Every entry in this file is a machine-learned estimate of what the listed functional would return, not a calculated or measured result. Some random noise has been added.

In the case of a defect pair in SiGe with the Li_Ge substitutional defect next to substitutional Hf on the Si site, the binding energy (energy released when two neutral defects form a neutral pair) from surrogate HSE06 is 3.01 eV.
Evaluating the neutral-pair binding energy (positive when the pair is more stable than its separate neutral parts) for the first-neighbour pair formed by Re substituting for Mg and Sb on the O sublattice in rock-salt MgO with surrogate HSE06 gives 4.90 eV.
In the surrogate HSE06 description of the Na-on-Ga substitution with Cl occupying one P site as its nearest neighbour in zinc-blende GaP, the association energy (energy released on pairing, with all species neutral) is 3.32 eV.
Turning to monolayer MoTe2 with Ru substituting for Te sitting right next to one C atom in place of a host Mo atom (remark: all defects neutral), the surrogate HSE06 pairwise binding energy amounts to 2.3 eV.
For reference, the surrogate r2SCAN dopant segregation energy for Pd5In3 on Si(111) with a single Zr interstitial at the interface (remark: an idealized interface) is about -2.5 eV.
The interfacial work of separation that surrogate r2SCAN assigns to ilmenite-type ZnTiO3(0001) coated with Ir(111), with 6.8 Mn atoms per square nanometre at the boundary (remark: not checked against measurements) is 2.4 J/m2.
